Surrogate-model predictions

With ML-estimated HSE06, we obtain for interstitial Be next to interstitial Be in wurtzite GaN [P63mc] a binding energy (positive if they attract) (Be_i(+2) + Be_i(+2) + 3 e⁻ → Be_i–Be_i(+1)) of -0.05 eV. With ML-estimated HSE06, we obtain for C on O's site next to interstitial Ni in theta-Al2O3 [C2/m] a binding energy (positive if they attract) (C_O(-1) + Ni_i(0) → C_O–Ni_i(-1)) of 1.23 eV. Calculations on the In–vacancy pair moving on the Ge sublattice in rutile GeO2 (-5 charge state) with ML-estimated r2SCAN yield a migration barrier of 2.51 eV. With ML-estimated HSE06, we obtain for an interstitial Li atom complexed with a Cu-on-Si substitution in quartz (SiO2) [P3221] a binding energy (positive if they attract) (Cu_Si(-3) + Li_i(+1) → Cu_Si–Li_i(-2)) of 3.65 eV. Calculations on the Si self-interstitial complexed with an interstitial Cu atom in diamond cubic Si [Fd-3m] with surrogate HSE06 yield a binding energy (positive if they attract) (Cu_i(+1) + Si_i(+1) → Cu_i–Si_i(+2)) of 0.35 eV. With ML-HSE06, we obtain for N on O's site next to Sn on Hf's site in monoclinic HfO2 [P21/c] a binding energy (positive if they attract) (between neutral defects) of 0.31 eV. Calculations on an In-on-Zr substitution complexed with a Ge-on-Zr substitution in monoclinic ZrO2 with surrogate HSE06 yield a binding energy (positive if they attract) (Ge_Zr(0) + In_Zr(0) → Ge_Zr–In_Zr(0)) of 0.47 eV. With estimated HSE06, we obtain for a Ga-on-Al substitution complexed with an As-on-Al substitution in wurtzite AlN [P63mc] (remark: shallow levels aren't counted) a transition level below conduction band (+2/0) of 2.46 eV. Calculations on a Zn-on-Ga substitution complexed with a Ba-on-Ga substitution in zincblende GaSb [F-43m] with ML-predicted HSE06 yield a binding energy (positive if they attract) (Fermi level at mid-gap) of -0.18 eV. With surrogate HSE06, we obtain for an interstitial vanadium atom complexed with a Ge-on-Si substitution in 4H-SiC a binding energy (positive if they attract) (Ge_Si(0) + vanadium_i(0) → Ge_Si–vanadium_i(0)) of 0.02 eV. Calculations on N on O's site next to a vacancy of N in Si2N2O [Cmc21] with ML-predicted HSE06 yield a binding energy (positive if they attract) (between neutral defects) of 2.22 eV. With ML-predicted HSE06, we obtain for an interstitial N atom complexed with an interstitial H atom in tetragonal SrTiO3 [I4/mcm] a binding energy (positive if they attract) (H_i(+1) + N_i(+1) → H_i–N_i(+2)) of 0.19 eV. With ML-predicted HSE06, we obtain for an interstitial Fe atom complexed with a Zr-on-Sn substitution in romarchite (SnO) a binding energy (positive if they attract) (between neutral defects) of 0.21 eV. Calculations on a Se-on-Si substitution complexed with a P-on-Si substitution in zincblende SiGe (an ordered alloy) with ML-estimated HSE06 (remark: shallow levels aren't counted) yield a transition level above valence band (+3/+2) of 0.12 eV. With surrogate HSE06, we obtain for an interstitial N atom complexed with a single vacancy in diamond-cubic Ge [Fd-3m] a binding energy (positive if they attract) (Fermi level at the valence band's top) of 2.08 eV. With ML-r2SCAN, we obtain for S migration by the vacancy mechanism in BeO [P63mc] (wurtzite, on O's site, paired with a vacancy of O, charge 0) a migration barrier of 5.01 eV.